Machine-learning estimates for known or invented materials (not calculations):

With ML-HSE06, we obtain for iron at the germanium position (Fe<sub>Ge</sub>) in Ga<sub>4</sub>GeO<sub>8</sub> (space group No. 12) (remark: further charges may be stable) a charge-state transition level (−/0) referenced to the VBM of 1.53 eV. Calculations on a V_{Na} center in orthorhombic PtLiNaS3 (space group #63) with ML-DD-RSH-CAM (remark: further charges may be stable) yield a charge-state transition level (−/0) referenced to the VBM of 0.25 eV. Calculations on F vacancy in BaLa2AlS3F5 (space group Pc) with ML-DD-RSH-CAM (remark: further charges may be stable) yield a charge-state transition level (−/0) referenced to the VBM of 4.06 eV. With ML-HSE06, we obtain for niobium at the hafnium position (Nb<sub>Hf</sub>) in α-HfMo<sub>2</sub>O<sub>8</sub> (remark: further charges may be stable) a charge-state transition level (−/0) referenced to the VBM of 4.23 eV. Calculations on indium at the cadmium position (In<sub>Cd</sub>) in Cu<sub>2</sub>CdSiSeS<sub>3</sub> (space group No. 8) with ML-r2SCAN with HSE06 band edges (remark: further charges may be stable) yield a charge-state transition level (−/0) referenced to the VBM of 1.76 eV. With ML-DD-RSH-CAM, we obtain for a nitrogen-on-fluorine antisite defect (N<sub>F</sub>) in Ba<sub>2</sub>NF (space group No. 227) (remark: further charges may be stable) a charge-state transition level (−/0) referenced to the VBM of 1.22 eV. Calculations on F on O's site in NbO(AsO4) (space group P4/n) with ML-r2SCAN with HSE06 band edges (remark: further charges may be stable) yield a charge-state transition level (−/0) referenced to the VBM of 4.08 eV. Calculations on a sulfur vacancy (V<sub>S</sub>) in AgBSeS (space group No. 24) with ML-r2SCAN with HSE06 band edges (remark: further charges may be stable) yield a charge-state transition level (−/0) referenced to the VBM of 1.64 eV. Calculations on Y on Pb's site in BaPb3Se3S (space group Imm2) with ML-DD-RSH-CAM (remark: further charges may be stable) yield a charge-state transition level (−/0) referenced to the VBM of 1.45 eV. Calculations on a cesium vacancy (V<sub>Cs</sub>) in CsSmCdS<sub>3</sub> (space group No. 63) with ML-r2SCAN+rVV10 with HSE06 band edges (remark: further charges may be stable; 4f levels left out) yield a charge-state transition level (−/0) referenced to the VBM of 0.49 eV. Calculations on C on As's site in IrAs3 (space group Im-3) with ML-r2SCAN with HSE06 band edges (remark: further charges may be stable) yield a charge-state transition level (−/0) referenced to the VBM of 0.00 eV. Calculations on Al on Si's site in SiS2 (space group P21/c) with ML-HSE06 (remark: further charges may be stable) yield a charge-state transition level (−/0) referenced to the VBM of 0.76 eV.